Within ML-r2SCAN, the amorphous HfSiO$_4$/Ca$_3$Mo interface (remark: a learned potential made the glass) is found to have a rigid work of separation of 2.8 J m-2.

Os (0001)/MgF$_2$ (100) was studied in ML-r²SCAN+rVV10 (remark: this method failed a lab check), where its W$_{sep}$ equals 0.4 J m-2.